Properties predicted by machine learning for materials that may not exist

crystal  symmetry  method  effective mass of a hole (m*_h) [m₀]
orthorhombic CsLa2CuS4  #63  ML-r2SCAN+rVV10  2.24